Surrogate-model predictions

At the surrogate HSE06 level, the interstitial N atom [+3] in 4H-SiC shows a kinetic barrier to long-range diffusion of 1.82 eV.

According to ML-estimated HSE06, the W interstitial carrying total charge +4 in HfO2 in Pca21 (polar orthorhombic) has a migration barrier of 2.67 eV.